Approximate values from a learned model for materials that may not exist (not calculations):

ML-HSE06 with spin–orbit coupling run on In0.125Ga0.875As0.75Sb0.25/Al0.4375Ga0.5625Sb on AlSb(001) (remark: this method failed a lab check) finished: valence band offset (first layer relative to the second layer) = 0.09 eV
ML-HSE06 with spin–orbit coupling run on junction between CdSe₀.₁₈₇₅S₀.₈₁₂₅ and Ga₀.₃₁₂₅In₀.₆₈₇₅P, strained to AlP (110) (remark: this method failed a lab check) finished: valence band offset (first layer relative to the second layer) = -0.77 eV
ML-HSE06 with spin–orbit coupling run on junction between Al₀.₉₃₇₅Ga₀.₀₆₂₅As₀.₀₆₂₅P₀.₉₃₇₅ and In₀.₅₆₂₅Al₀.₄₃₇₅As₀.₅₆₂₅P₀.₄₃₇₅, strained to GaAs (001) (remark: this method failed a lab check) finished: valence band offset (first layer relative to the second layer) = -0.53 eV
ML-HSE06 with spin–orbit coupling run on junction between Al₀.₃₁₂₅In₀.₆₈₇₅As and In₀.₃₇₅Ga₀.₆₂₅As₀.₃₁₂₅Sb₀.₆₈₇₅, strained to GaAs (110) (remark: this method failed a lab check) finished: valence band offset (first layer relative to the second layer) = -0.90 eV
ML-HSE06 with spin–orbit coupling run on AlAs0.25P0.75/Ga on Hg0.5Mg0.5S(110) (remark: this method failed a lab check) finished: valence band offset (first layer relative to the second layer) = -1.06 eV
ML-HSE06 with spin–orbit coupling run on junction between Cd₀.₆₂₅Zn₀.₃₇₅Se and Al₀.₁₂₅Ga₀.₈₇₅As₀.₅₆₂₅Sb₀.₄₃₇₅, strained to InP (001) (remark: this method failed a lab check) finished: valence band offset (first layer relative to the second layer) = -1.16 eV
ML-HSE06 with spin–orbit coupling run on junction between In₀.₃₇₅Ga₀.₆₂₅P₀.₁₂₅Sb₀.₈₇₅ and GaSb₀.₃₇₅As₀.₆₂₅, strained to Si₀.₅Ge₀.₅ (001) (remark: this method failed a lab check) finished: valence band offset (first layer relative to the second layer) = 0.60 eV
ML-HSE06 with spin–orbit coupling run on junction between GaAs and Al₀.₈₁₂₅In₀.₁₈₇₅As, strained to GaAs (110) (remark: this method failed a lab check) finished: valence band offset (first layer relative to the second layer) = 0.35 eV
ML-HSE06 with spin–orbit coupling run on junction between Ge₀.₃₇₅Si₀.₆₂₅ and Al₀.₁₂₅Ga₀.₈₇₅As₀.₁₈₇₅Sb₀.₈₁₂₅, strained to Si (001) (remark: this method failed a lab check) finished: valence band offset (first layer relative to the second layer) = -0.92 eV
ML-HSE06 with spin–orbit coupling run on junction between Zn₀.₈₇₅Hg₀.₁₂₅Te and InP₀.₅As₀.₅, strained to GaSb (001) (remark: this method failed a lab check) finished: valence band offset (first layer relative to the second layer) = 0.14 eV
ML-HSE06 with spin–orbit coupling run on junction between Al₀.₅₆₂₅In₀.₄₃₇₅As and MgS₀.₂₅Se₀.₅₆₂₅Te₀.₁₈₇₅, strained to MgS (001) (remark: this method failed a lab check) finished: valence band offset (first layer relative to the second layer) = 1.12 eV
ML-HSE06 with spin–orbit coupling run on In0.625Al0.375P/GaAs on In0.375Ga0.625As(001) (remark: this method failed a lab check) finished: valence band offset (first layer relative to the second layer) = -0.69 eV
ML-HSE06 with spin–orbit coupling run on junction between Zn₀.₄₃₇₅Mg₀.₅₆₂₅Se₀.₃₁₂₅Te₀.₆₈₇₅ and In₀.₁₈₇₅Al₀.₆₂₅Ga₀.₁₈₇₅As₀.₂₅Sb₀.₇₅, strained to GaSb (110) (remark: this method failed a lab check) finished: valence band offset (first layer relative to the second layer) = -1.07 eV
ML-HSE06 with spin–orbit coupling run on junction between In₀.₉₃₇₅Ga₀.₀₆₂₅As₀.₉₃₇₅Sb₀.₀₆₂₅ and Ga₀.₂₅Al₀.₇₅Sb, strained to GaSb (001) (remark: this method failed a lab check) finished: valence band offset (first layer relative to the second layer) = -0.22 eV
ML-HSE06 with spin–orbit coupling run on junction between Cd₀.₄₃₇₅Zn₀.₅₆₂₅Se and Mg₀.₃₇₅Cd₀.₆₂₅S, strained to In₀.₂₅Ga₀.₇₅As (001) (remark: this method failed a lab check) finished: valence band offset (first layer relative to the second layer) = 0.93 eV
ML-HSE06 with spin–orbit coupling run on junction between AlSb₀.₆₈₇₅As₀.₃₁₂₅ and CdS, strained to InP (001) (remark: this method failed a lab check) finished: valence band offset (first layer relative to the second layer) = 1.70 eV
ML-HSE06 with spin–orbit coupling run on junction between AlP₀.₀₆₂₅As₀.₉₃₇₅ and GaP₀.₁₈₇₅As₀.₈₁₂₅, strained to InP (001) (remark: this method failed a lab check) finished: valence band offset (first layer relative to the second layer) = -0.56 eV
ML-HSE06 with spin–orbit coupling run on junction between Ga₀.₆₂₅In₀.₃₇₅P and Ga₀.₂₅Al₀.₇₅As, strained to GaAs (001) (remark: this method failed a lab check) finished: valence band offset (first layer relative to the second layer) = -0.02 eV
ML-HSE06 with spin–orbit coupling run on junction between ZnTe₀.₃₇₅S₀.₆₂₅ and GaAs, strained to GaAs (001) (remark: this method failed a lab check) finished: valence band offset (first layer relative to the second layer) = -0.45 eV
ML-HSE06 with spin–orbit coupling run on junction between Al₀.₆₂₅Ga₀.₃₇₅As₀.₁₂₅P₀.₈₇₅ and Hg₀.₅₆₂₅Zn₀.₄₃₇₅S₀.₈₁₂₅Te₀.₁₈₇₅, strained to InAs (001) (remark: this method failed a lab check) finished: valence band offset (first layer relative to the second layer) = 0.19 eV
ML-HSE06 with spin–orbit coupling run on In0.5625Ga0.4375P/Al0.75Ga0.25P on Ge(110) (remark: this method failed a lab check) finished: valence band offset (first layer relative to the second layer) = 0.33 eV
ML-HSE06 with spin–orbit coupling run on junction between Ga₀.₇₅Al₀.₂₅N and In₀.₃₁₂₅Al₀.₄₃₇₅Ga₀.₂₅N, strained to AlN (0001) (remark: this method failed a lab check) finished: valence band offset (first layer relative to the second layer) = -0.37 eV
ML-HSE06 with spin–orbit coupling run on In0.6875Ga0.3125As/In0.1875Ga0.8125Sb on GaAs(001) (remark: this method failed a lab check) finished: valence band offset (first layer relative to the second layer) = -0.96 eV
ML-HSE06 with spin–orbit coupling run on junction between Ge and Ga₀.₇₅In₀.₂₅As, strained to GaAs (001) (remark: this method failed a lab check) finished: valence band offset (first layer relative to the second layer) = 0.44 eV
ML-HSE06 with spin–orbit coupling run on junction between Ge₀.₁₂₅Si₀.₈₇₅ and GaP₀.₃₇₅As₀.₆₂₅, strained to GaAs (001) (remark: this method failed a lab check) finished: valence band offset (first layer relative to the second layer) = 0.09 eV
ML-HSE06 with spin–orbit coupling run on InAs0.0625P0.9375/In0.25Al0.75As on InAs(001) (remark: this method failed a lab check) finished: valence band offset (first layer relative to the second layer) = -0.10 eV
ML-HSE06 with spin–orbit coupling run on Al0.875Ga0.125P0.125Sb0.875/Al0.5625Ga0.4375Sb on InAs(001) (remark: this method failed a lab check) finished: valence band offset (first layer relative to the second layer) = -0.24 eV
ML-HSE06 with spin–orbit coupling run on junction between GaP₀.₅₆₂₅As₀.₄₃₇₅ and GaP, strained to GaAs (001) (remark: this method failed a lab check) finished: valence band offset (first layer relative to the second layer) = 0.12 eV
ML-HSE06 with spin–orbit coupling run on junction between Ge₀.₈₇₅Si₀.₁₂₅ and Si₀.₀₉₃₇₅Ge₀.₈₄₃₇₅Sn₀.₀₆₂₅, strained to GaP (001) (remark: this method failed a lab check) finished: valence band offset (first layer relative to the second layer) = -0.19 eV
ML-HSE06 with spin–orbit coupling run on AlP/In0.625Al0.0625Ga0.3125As on InP(001) (remark: this method failed a lab check) finished: valence band offset (first layer relative to the second layer) = -0.62 eV
ML-HSE06 with spin–orbit coupling run on junction between GaAs and In₀.₁₂₅Al₀.₈₇₅As₀.₆₂₅Sb₀.₃₇₅, strained to InP (001) (remark: this method failed a lab check) finished: valence band offset (first layer relative to the second layer) = 0.21 eV
ML-HSE06 with spin–orbit coupling run on junction between MgTe₀.₅₆₂₅S₀.₄₃₇₅ and In₀.₈₁₂₅Al₀.₁₈₇₅As₀.₉₃₇₅Sb₀.₀₆₂₅, strained to InP (001) (remark: this method failed a lab check) finished: valence band offset (first layer relative to the second layer) = -0.86 eV